Estimates, from a fitted model

Columns: ML-estimated band-gap energy [eV]; ML-estimated mean atomic volume [Å³]; ML-estimated highest phonon frequency [meV]; ML-estimated Debye temperature [K]
InBi₂Se₄Cl 1.1 27 25.7 178
Ca0.85Ba0.15Al2S4 (space group Fddd) 4.7 22 63.4 356
Sr2Hf(NBr)2 2.5 22 74.7 263
InAs₀.₈₁Sb₀.₁₉ 0.22 29 27.2 236
TiIn₆Te₆WSe₇ 0.79 30 36.8 162
Mg3Sb1.66Bi0.34 0.45 26 31.0 216
Sr₂Cr₀.₉₂Ga₀.₀₈O₄ 0.74 13.4 81.6 447
Fe(BrO₃)₃ 2.5 14.8 110 266